formula & symmetry & system & method & remark & result \\
\hline
Mg$_{8}$Cd$_{7}$SnTe$_{4}$S$_{12}$ & P1, No. 1 & - & ML-r2SCAN meta-GGA & - & r2SCAN-calculated ε$_{inf}$ 5.33 \\
D8m W$_{5}$Si$_{3}$ (110) on orthorhombic Ba$_{2}$ZnAs$_{2}$ (010), coincidence cell 2 & - & - & ML-r2SCAN+rVV10 with HSE06 band edges & this method failed a lab check & E$_{c}$ − E$_{F}$ at the interface 0.20 eV \\
Ti7Pt3 & P63mc & (0001) surface & ML-r2SCAN meta-GGA & - & surface energy per unit area 1.97 J/m² \\
InSe monolayer/Os (10$\bar{1}$0) interface & - & - & ML-r2SCAN+rVV10 with HSE06 band edges & this method failed a lab check & E$_{c}$ − E$_{F}$ at the interface 1.02 eV \\
amorphous As27Na37Hf28Se8 & - & - & ML-r2SCAN+rVV10 & a learned potential made the glass & formation energy per atom -0.62 eV atom⁻¹ \\
YPd3 on diamond(110) & - & - & ML-r2SCAN with HSE06 band edges & this method failed a lab check & E$_{c}$ − E$_{F}$ at the interface 4.12 eV \\
Ti$_{2}$InC MAX phase & - & - & ML-r2SCAN+rVV10 & - & shear modulus G 109 GPa \\
KSr$_{2}$As & R$\bar{3}$m, No. 166 & - & ML-r2SCAN meta-GGA & - & electron-phonon resistivity at 300 K 19.3 μΩ-cm \\
tetragonal TiAl$_{3}$ (001) on a monoclinic Nb$_{6}$C$_{5}$ (021) substrate & - & - & ML-r2SCAN+rVV10 & this method failed a lab check & interface separation energy 3.43 J/m² \\
CsCaAlAs2 & P42/mmc & (001) surface & ML-r2SCAN+rVV10 & - & ionization potential 1.49 eV \\
amorphous Si23Ge17Te60 & - & - & ML-r2SCAN+D3 & a learned potential made the glass & formation energy per atom 0.05 eV atom⁻¹ \\
amorphous S85Sc15 oxynitride with 9% N & - & - & ML-r2SCAN meta-GGA & a learned potential made the glass & estimated band gap E$_{g}$ including band-tail states 3.54 eV \\
crystalline WAlN$_{2}$/a-ZrO$_{2}$ interface, with 4.5 O/nm² at the interface & - & - & ML-r2SCAN meta-GGA & a learned potential made the glass; this method failed a lab check & effective gate work function φ$_{m}$,eff 4.10 eV \\
PaAsO$_{4}$F & C2/m, No. 12 & - & ML-r2SCAN meta-GGA & - & m$_{e}$* 13.0 m_e \\
SmAl4C3N & Cm & - & ML-r2SCAN meta-GGA & - & ΔH$_{f}$ -0.60 eV atom⁻¹ \\
CaIn$_{2}$ & P$\bar{3}$m1, No. 164 & - & ML-r2SCAN meta-GGA & - & B$_{0}$ 42.1 GPa \\
Ca2ScRh9 & R32 & - & ML-r2SCAN meta-GGA & - & ΔH$_{f}$ -0.35 eV atom⁻¹ \\
Cu$_{3}$AuI$_{2}$O & P$\bar{1}$, No. 2 & - & ML-r2SCAN meta-GGA & - & electronic contribution to the dielectric constant 7.02 \\
NiZn on InGaP2(001) & - & - & ML-r2SCAN with HSE06 band edges & this method failed a lab check & E$_{c}$ − E$_{F}$ at the interface 0.79 eV \\
Li$_{4}$VCr$_{12}$Se$_{17}$ & C222, No. 21 & neutral lithium vacancy, Li-rich & ML-r2SCAN+rVV10 & - & energy of formation 1.75 eV \\
Y$_{4}$AuTeS$_{2}$ & P2/m, No. 10 & - & ML-r2SCAN meta-GGA & - & B$_{0}$ 78 GPa \\
Pt$_{3}$Y/a-SiO$_{2}$ interface & - & - & ML-r2SCAN meta-GGA & a learned potential made the glass & work of adhesion W$_{ad}$ for rigid separation 1.16 J/m² \\
Sc5TiN6 & C2/m & (010) surface & ML-r2SCAN meta-GGA & - & surface energy per unit area 2.49 J/m² \\
(Pb,La)O$_{x}$-inserted amorphous SiO$_{2}$/HfO$_{2}$ (inserted cations: 75% Pb, 25% La) & - & - & ML-r2SCAN meta-GGA & a learned potential made the glass; this method failed a lab check; the HfO2 is largely crystalline & V$_{t}$ shift -0.849 V \\
marcasite-type NiSb$_{2}$ (010) on orthorhombic MgGeN$_{2}$ (100) & - & - & ML-r2SCAN+rVV10 with HSE06 band edges & this method failed a lab check & E$_{c}$ − E$_{F}$ at the interface 1.93 eV \\
C$_{5}$H$_{5}$N$_{9}$O$_{6}$ & P$\bar{1}$, No. 2 & - & ML-r2SCAN meta-GGA & - & static dielectric constant 4.65 \\
Ti2Nb2HgSi & F222 & (001) surface & ML-r2SCAN meta-GGA & - & surface energy per unit area 1.97 J/m² \\
melt-quenched amorphous N$_{60}$Ta$_{22}$Co$_{18}$ & - & - & ML-r2SCAN meta-GGA & a learned potential made the glass; the modulus is about 15% above a fully relaxed glass's & Young's modulus E 136 GPa \\
B32 LiGa (110) on a cubic V$_{3}$Sb (110) substrate & - & - & ML-r2SCAN+rVV10 & this method failed a lab check & interface separation energy 3.40 J/m² \\
La$_{8}$Ru$_{2}$C(31$\bar{2}$) & C2/m, No. 12 & - & ML-r2SCAN meta-GGA & - & F adsorption energy (r2SCAN) -3.15 eV \\
Ti$_{2}$GaGe$_{2}$ & C2/m, No. 12 & - & ML-r2SCAN meta-GGA & - & ΔH$_{f}$ -0.46 eV atom⁻¹ \\
MgGeN$_{2}$ & Pna2$_{1}$, No. 33 & nickel substitutional on magnesium & ML-r2SCAN with HSE06 band edges & further charges may be stable & transition level ε(+/0) measured from the VBM 1.12 eV \\